Estimates, from a fitted model

For each compound: ML-estimated formation enthalpy [eV/atom]; ML-estimated bulk modulus B [GPa]
ErDy0.1Ta0.9O4: -3.59 168
FI: -0.87 11.7
AlPt₃F₁₅: -1.85 30.0
Sr3P2: -1.20 41.6
V5Sn3: -0.18 118
monoclinic Nd₂OS₂ (space group No. 14): -2.94 91
PbSn₀.₇Ti₀.₃O₃: -1.89 106
BaMg(SiO₃)₂: -3.32 80